Estimates, from a fitted model

At ambient conditions the ML-estimated bandgap of Mg0.0225Cd0.7275In2.1Ag0.2Te4 is 0.86 eV.